Estimated by a model fitted to DFT

tetragonal NbGa<sub>3</sub>(112) on orthorhombic FeAs<sub>2</sub>(010) by ML-estimated r2SCAN+rVV10 (remark: this method failed a lab check: work of separation) => ideal work of separation 1.93 J/m²
Fd-3m Si(100) on P-3m1 Ho2O2Se(0001) by ML-estimated r2SCAN+rVV10 => ideal work of separation 1.21 J/m²
orthorhombic NiSi(001) on trigonal Rb<sub>2</sub>PtC<sub>2</sub>(10-10) by ML-estimated r2SCAN+rVV10 (remark: this method failed a lab check: work of separation) => ideal work of separation 0.83 J/m²
cubic VN(100) on orthorhombic BaTiO<sub>3</sub>(100) by ML-estimated r2SCAN+rVV10 (remark: this method failed a lab check: work of separation) => ideal work of separation 2.74 J/m²
R-3m CuInO2(01-12) on I41/amd YVO4(110) by ML-estimated r2SCAN+rVV10 => ideal work of separation 0.95 J/m²
interface between AgMg(110) and baddeleyite-type HfO<sub>2</sub>(111) by ML-estimated r2SCAN+rVV10 (remark: this method failed a lab check: a work of adhesion's change between two substrates) => ideal work of separation 0.94 J/m²
orthorhombic PtSi(101) on tetragonal BaS<sub>3</sub>(100) by ML-estimated r2SCAN+rVV10 (remark: this method failed a lab check: work of separation) => ideal work of separation 1.04 J/m²
trigonal CaI<sub>2</sub>(0001) on trigonal Mg<sub>3</sub>Nb<sub>6</sub>O<sub>11</sub>(0001) by ML-estimated r2SCAN+rVV10 => ideal work of separation 0.4 J/m²
Pm-3m NbIr3(111) on P63/mmc MoS2(0001) by ML-estimated r2SCAN+rVV10 (remark: this method failed a lab check: work of separation) => ideal work of separation 1.66 J/m²
cubic Sc<sub>3</sub>InN(110) on orthorhombic ZrGe<sub>2</sub>(021) by ML-estimated r2SCAN+rVV10 => ideal work of separation 2.26 J/m²
Ibam V6Si5(010) on P42/mnm IrO2(110) by ML-estimated r2SCAN+rVV10 => ideal work of separation 3.99 J/m²
W(110) [Im-3m] on tetragonal Tb<sub>2</sub>O<sub>2</sub>Te(101) by ML-estimated r2SCAN+rVV10 (remark: this method failed a lab check: work of separation) => ideal work of separation 1.63 J/m²
monoclinic Pt<sub>5</sub>Se<sub>4</sub>(001) on cubic C(111) by ML-estimated r2SCAN+rVV10 (remark: this method failed a lab check: work of separation) => ideal work of separation 2.17 J/m²
R-3 ZnSnF6(01-12) on Pnnm FeP2(001) by ML-estimated r2SCAN+rVV10 => ideal work of separation 1.17 J/m²
orthorhombic Pt<sub>2</sub>Ge<sub>3</sub>(100) on tetragonal Rb<sub>2</sub>HgO<sub>2</sub>(001) by ML-estimated r2SCAN+rVV10 (remark: this method failed a lab check: work of separation) => ideal work of separation 0.48 J/m²
Fm-3m Ag(111) on I41/a CaWO4(101) by ML-estimated r2SCAN+rVV10 (remark: this method failed a lab check: work of separation) => ideal work of separation 0.54 J/m²